crystal; symmetry; system; functional; E_vac − E_VBM [eV]
InSnSbO6; P42nm; (110) surface, from the bulk band edges; ML-r2SCAN meta-GGA; 8.09
NASICON-type AgHf2(PO4)3(10-14) surface; -; from the bulk band edges; ML-HSE06 hybrid DFT; 7.89